## AuAsP$_{2}$O$_{8}$ (space group C2/m, #12)
ML-r²SCANh results
total (electronic + ionic) dielectric constant: 6.3

## Hf$_{2}$Cd$_{2}$Ge$_{2}$P$_{3}$Br$_{13}$ (space group I4/mmm, #139)
ML-r2SCAN meta-GGA results
total (electronic + ionic) dielectric constant: 11

## magnesium zinc nickel oxide Mg$_{4}$ZnNi$_{3}$O$_{8}$ (space group I$\bar{4}$2d, #122)
ML-r2SCAN meta-GGA results
total (electronic + ionic) dielectric constant: 11

## sodium gallium bismuth chloride Na$_{3}$Ga$_{2}$Bi$_{3}$Cl$_{18}$ (space group P2/m, #10)
ML-r²SCAN+D4 results
total (electronic + ionic) dielectric constant: 8

## calcium bismuth oxide CaBi$_{4}$O$_{9}$ (space group P2/c, #13)
ML-r2SCAN meta-GGA results
total (electronic + ionic) dielectric constant: 25

## barium lanthanum molybdenum oxide Ba$_{3}$La$_{2}$MoO$_{9}$ (space group C2/c, #15)
ML-r2SCAN meta-GGA results
total (electronic + ionic) dielectric constant: 43

## strontium rhodium tungsten oxide SrRhWO$_{6}$ (space group P$\bar{3}$1c, #163)
ML-r²SCAN and HSE06 results
total (electronic + ionic) dielectric constant: 17

## Li2MnGeO4 (space group Pmn21)
ML-r²SCANh results
total (electronic + ionic) dielectric constant: 7

## rubidium cobalt fluoride Rb$_{2}$CoF$_{6}$ (space group P$\bar{3}$m1, #164)
ML-r²SCAN and HSE06 results
total (electronic + ionic) dielectric constant: 5.4

## potassium lithium tin fluoride KLiSnF$_{6}$ (space group P$\bar{3}$1c, #163)
ML-r2SCAN meta-GGA results
total (electronic + ionic) dielectric constant: 5.0

## Ba2ZrS4 (space group P42/ncm)
ML-r2SCAN meta-GGA results
total (electronic + ionic) dielectric constant: 34

## FeCuSiP$_{4}$O$_{14}$ (space group P$\bar{1}$, #2)
ML-r²SCAN+U and HSE06 results
total (electronic + ionic) dielectric constant: 6.1